Q: What does ML-r²SCANh give for Al3ZnCdGaO8 (R-3, rhombohedral) (remark: without LO-TO splitting)?
A: The top optical phonon is 823 cm⁻¹.